Estimates, from a fitted model

Columns: ML-estimated bandgap [electron-volts]; ML-estimated atomic volume Ω [Å³]; ML-estimated bulk modulus [GPa]; ML-estimated Debye temperature [kelvins]
Co(BiO3)2 | 0.97 12.60 139 340
CaSbO2Cl0.15Br0.85 | 3.51 19.78 39.3 240
orthorhombic strontium bismuth nickel oxide SrBi2NiO5 (Immm) | 1.98 14.91 71 260
barium vanadium strontium selenide Ba2V2SrSe8 | 1.12 28.0 31.3 180
BiIn1.97Tm0.03GaTe6 | 0.66 33.0 27.1 160
Li2SnTeS6 | 2.04 22.2 28.9 260
Sr2Mn2Sb2O | 0.70 24.9 49.4 250
barium calcium telluride BaCaTe2 | 3.30 37.1 35.3 200
sodium nickel oxide Na0.1Ni0.9O | 3.64 9.35 179 590
magnesium zinc mercury telluride MgZn1.96Hg0.04Te3 | 2.44 29.7 44.9 210
MgPSe | 1.97 21.8 44.8 310
orthorhombic europium bismuth tungsten selenide EuBiW2Se9 (Pnma) | 0.97 26.4 32.5 160
Ba3C3F2K2O9 | 6.10 15.81 49.0 310
Sr2P2S3O2 | 3.15 21.3 34.5 260
RbSbCl3 | 2.72 32.3 15.2 160
Tl0.94Rb0.06BiS2O8 | 3.84 14.47 36.8 260
monoclinic sodium indium bismuth oxide NaInBi2O5 (P21/c) | 2.79 15.07 67 280
scandium selenide Sc2Se3 | 1.52 23.9 56 300
zinc nickel sulfide Zn0.959Ni0.041S | 3.42 19.69 75 330
La2TeS2 (I4/mmm) | 2.37 29.4 54 220
chromium iron fluoride Cr0.95Fe0.05F3 | 3.29 11.93 31.1 450
GdBAs0.6Sb1.4O8 | 3.94 12.47 111 400
CdLi2SiSe4 | 2.82 23.6 42.8 230
Sm2NiIrO5.64C0.36 | 1.69 11.98 170 350
Sr3.84Mg0.16CoSbO8 | 1.91 13.81 118 420
RbLaSmTaO6 | 4.43 15.56 107 340
LaLuNbCrO7 | 2.47 12.21 166 450
orthorhombic Sn0.5Ge0.5O (Pnma) | 1.80 16.29 46.3 320
cesium tantalum molybdenum oxide CsTaMoO6 | 3.25 16.40 70 300
Zr2N2O | 2.89 12.31 209 550
Al2ZnSnAs2P2 | 1.90 22.5 73 370
TmScO3 | 5.89 12.08 176 510